Estimates, from a fitted model

For each compound: ML-estimated Knoop hardness [HV]; ML-estimated highest phonon frequency [cm^-1]
RbTaCu2O4: 440 862
CuGeS2: 398 391
Ho0.1Sc1.9O3: 1188 703
Rh7Si3 (space group P63mc): 828 393
Mn2C: 1237 607
CrGaCu2: 293 224
AgHgBS3: 163 839
Tb2Be3Cr2B6C9: 1110 1352